Rough figures, taken from calculations and perturbed at random.

Property: migration barrier in the (0 0 1) plane; system: migration of the oxygen interstitial in hexagonal boron nitride (q = 0); approximate r2SCAN value: 0.7 eV.
The approximate HSE06 data give the migration barrier in the (0 0 1) plane for migration of the nickel interstitial in wurtzite gallium mononitride (q = 0) as about 1.13 eV.
In the approximate r2SCAN description of V(O)-mediated S(O) diffusion in bixbyite diindium trioxide (q = +2), the 3D migration barrier is about 2.3 eV.
The approximate r2SCAN prediction for the 3D migration barrier of Be migration by the interstitial mechanism in TiO2 (I41/amd, anatase, charge +2) is 1.3 eV.
Turning to migration of the argon interstitial in wurtzite gallium mononitride (q = 0), the approximate HSE06 migration barrier in the (0 0 1) plane amounts to about 1.28 eV.
Within the approximate r2SCAN approximation, the Em along [0 0 1] for migration of the vanadium interstitial in orthorhombic disilicon dinitride oxide (q = +2, unpaired electrons: 3) takes the value about 0.5 eV.
Using approximate r2SCAN, we find that the 3D migration barrier for V(Ta)-mediated Au(Ta) diffusion in bcc elemental tantalum is 1.49 eV.
Here the 3D migration barrier for migration of the indium interstitial in diamond-cubic carbon (q = +1) (remark: In r2SCAN a form with the displaced host atom further from the guest, or the host further rearranged, lies up to 0.6 eV below the lowest compact form; At the highest saddle the closed shell isn't the lowest electronic state; If the spin changes on the way, to 2 unpaired electrons, the barrier in r2SCAN could be as low as 4.68 eV; If the spin changes on the way, to 2 unpaired electrons, the barrier in HSE06 could be as low as 4.81 eV) is given by approximate HSE06 as about 4.83 eV.
For the Em along [0 0 1] for K migration by the interstitial mechanism in HfSiO4 (I41/amd, zircon-type, charge +1), the approximate r2SCAN value is about 0.15 eV.
If approximate HSE06 is used for Hf migration by the interstitial mechanism in ZnSe (F-43m, zinc-blende, charge +2), the resulting 3D migration barrier is 0.5 eV.
In the approximate HSE06 description of Ge migration by the interstitial mechanism in ZnTe (F-43m, zinc-blende, charge +2), the 3D migration barrier is 1.23 eV.
Within the approximate HSE06 approximation, the migration barrier in the (0 0 1) plane for migration of the platinum interstitial in wurtzite zinc monoxide (q = 0) takes the value 1.14 eV.
Entry for Ca migration by the interstitial mechanism in ZnTe (F-43m, zinc-blende, charge +2): approximate r2SCAN 3D migration barrier = 1.52 eV.
